These calculated values have been blurred a little, so none is exact

α-Al2O3, Ca_Al–Si_Al center | approximate hybrid DFT (HSE06) | donor ionization energy (0/+1) 7.17 eV